Estimated by a model fitted to DFT

[estimated r2SCAN+rVV10] Cu(111) on CaF2(111) (fluorite structure) (remark: this method failed a lab check: a work of adhesion's change between two substrates): work of separation = 0.45 J/m^2
[estimated r2SCAN+rVV10] cubic PtSn2(111)/AlB2-type YSi2(11-20) junction: work of separation = 1.07 J/m^2
[estimated r2SCAN+rVV10] Ni2Si(100) covered by AgMg(110) (remark: this method has passed no lab check, and failed one on pairs that react): work of separation = 2.51 J/m^2
[estimated r2SCAN+rVV10] tetragonal Ba2PbO4(001)/cubic CdTe(100) junction: work of separation = 0.53 J/m^2
[estimated r2SCAN+rVV10] tetragonal TiAl3(001)/rhombohedral MgCN2(01-12) junction (remark: this method failed a lab check: work of separation): work of separation = 0.78 J/m^2
[estimated r2SCAN+rVV10] cubic Ir(110)/rhombohedral AgInO2(01-12) junction (remark: this method failed a lab check: work of separation): work of separation = 2.03 J/m^2
[estimated r2SCAN+rVV10] tetragonal FePt(100)/zircon-type CaCrO4(100) junction (remark: this method failed a lab check: work of separation): work of separation = 1.85 J/m^2
[estimated r2SCAN+rVV10] orthorhombic CrB(111)/trigonal CaZn2P2(0001) junction (remark: this method failed a lab check: work of separation): work of separation = 1.6 J/m^2
[estimated r2SCAN+rVV10] Fm-3m SrCl2(111) on Fm-3m Na2O(111): work of separation = 0.2 J/m^2
[estimated r2SCAN+rVV10] C15 NdPt2(100)/tetragonal PtS(101) junction (remark: this method failed a lab check: work of separation): work of separation = 2.37 J/m^2
[estimated r2SCAN+rVV10] corundum-structured Al2O3(01−12) covered by Mg(0001) (remark: this method failed a lab check: a work of adhesion's change between two substrates): work of separation = 0.91 J/m^2
[estimated r2SCAN+rVV10] fcc Pb(100)/cubic YSb(100) junction: work of separation = 0.7 J/m^2
[estimated r2SCAN+rVV10] β′-NbRu(101)/bcc K(110) junction: work of separation = 1.15 J/m^2
[estimated r2SCAN+rVV10] tetragonal Ta2Se(001)/tetragonal BaTe2(112) junction (remark: this method failed a lab check: work of separation): work of separation = 0.42 J/m^2
[estimated r2SCAN+rVV10] L12 ThRh3(100)/tetragonal TaAs(103) junction: work of separation = 3.88 J/m^2
[estimated r2SCAN+rVV10] cubic La(111)/hexagonal BN(0001) junction (remark: this method failed a lab check: work of separation): work of separation = 0.39 J/m^2
[estimated r2SCAN+rVV10] Cu2O(111) covered by Cu3Au(111) (remark: this method failed a lab check: a work of adhesion's change between two substrates): work of separation = 1.88 J/m^2
[estimated r2SCAN+rVV10] 4H-CdBr2(0001) [4H polytype]/zircon-type ZrSiO4(100) junction: work of separation = 0.24 J/m^2
[estimated r2SCAN+rVV10] orthorhombic YGe(111)/rhombohedral SrZrN2(10-14) junction (remark: this method failed a lab check: work of separation): work of separation = 1.15 J/m^2
[estimated r2SCAN+rVV10] trigonal HfSe2(0001)/tetragonal TlInSe2(110) junction: work of separation = 0.24 J/m^2
[estimated r2SCAN+rVV10] P63/m Nb3S4(10-10) on Pnma SrY2O4(001) (remark: this method failed a lab check: work of separation): work of separation = 1.69 J/m^2
[estimated r2SCAN+rVV10] tetragonal CuAl2(110)/cubic MgAg(110) junction: work of separation = 1.98 J/m^2
[estimated r2SCAN+rVV10] Ga(010) on NbC(110) (rock salt structure) (remark: this method has passed no lab check, and failed one on pairs that react): work of separation = 2.8 J/m^2
[estimated r2SCAN+rVV10] rhombohedral B13C2(01-15)/rhombohedral AgScO2(0001) junction (remark: this method failed a lab check: work of separation): work of separation = 2.05 J/m^2